Estimated by a model fitted to DFT

wurtzite GaN, interstitial Ga next to interstitial Ga by estimated HSE06 -> energy gain upon Ga_i(+2) + Ga_i(+3) → Ga_i–Ga_i(+5) -2.14 eV
silicon, nearest-neighbour pair of Si at an interstitial site and a single H interstitial by ML-estimated HSE06 -> neutral binding energy 2.33 eV
α-Al2O3, Fe occupying one Al site in the first coordination shell of the F_i defect by ML-HSE06 -> pair binding energy at total charge -2 -0.02 eV
β-Ga$_2$O$_3$ (C2/m), vanadium interstitial neighboring a cobalt interstitial by surrogate HSE06 -> pair binding energy (positive if bound) for $\mathrm{Co_{i}}^{2+}$ + $\mathrm{vanadium_{i}}^{2+}$ ⇌ ($\mathrm{Co_{i}}$-$\mathrm{vanadium_{i}}$)$^{4+}$ -1.08 eV
alpha-quartz SiO2, nearest-neighbour pair of Fe occupying one Si site and the N-on-O substitution by estimated HSE06 -> association energy for Fe_Si(0) + N_O(+1) → Fe_Si–N_O(+1) 1.53 eV
monoclinic HfO2, nearest-neighbour configuration of In at a site normally held by Hf and the Cr_i defect by estimated HSE06 -> binding energy (positive if they attract) (In_Hf(-1) + Cr_i(+4) → In_Hf–Cr_i(+3)) 1.4 eV